Formula & Functional & Segregation free energy at grain boundaries (ΔF_seg) [eV] \\
\hline
boron in iridium at 700 K & ML-r2SCAN & -1.64 \\
rhodium in ruthenium at 450 K & ML-r2SCAN & -0.19 \\
Hf in Ag at 700 K & ML-r2SCAN & -0.08 \\
thallium in nickel at 900 K & ML-r2SCAN & -0.96 \\
phosphorus in copper at 650 K & ML-r2SCAN & -0.85 \\
Pd dissolved in Co (hcp) at 550 K & ML-r2SCAN & -0.26 \\
Hg in Al at 650 K & ML-r2SCAN & -0.43 \\
N in Ru at 650 K & ML-r2SCAN & -1.13 \\
Re in Cu at 900 K & ML-r2SCAN & -0.26 \\
S in Ru at 400 K & ML-r2SCAN & -1.71 \\
phosphorus in aluminum at 800 K & ML-r2SCAN & -0.56 \\
gallium in ruthenium at 550 K & ML-r2SCAN & -0.53 \\
scandium in tungsten at 750 K & ML-r2SCAN & -0.70 \\
strontium in platinum at 800 K & ML-r2SCAN & -1.46 \\
cadmium in aluminum at 650 K & ML-r2SCAN & -0.37 \\
oxygen in aluminum at 900 K & ML-r2SCAN & -0.29 \\
chromium in copper at 450 K & ML-r2SCAN & -0.31 \\
tellurium in nickel at 900 K & ML-r2SCAN & -0.91 \\
Nb dissolved in Co (hcp) at 500 K & ML-r2SCAN & -0.49 \\
strontium in ruthenium at 550 K & ML-r2SCAN & -1.68 \\
iodine in platinum at 600 K & ML-r2SCAN & -1.03 \\
thallium in aluminum at 800 K & ML-r2SCAN & -0.74 \\
C in Ir at 550 K & ML-r2SCAN & -1.22 \\
Sb in Ir at 400 K & ML-r2SCAN & -1.10 \\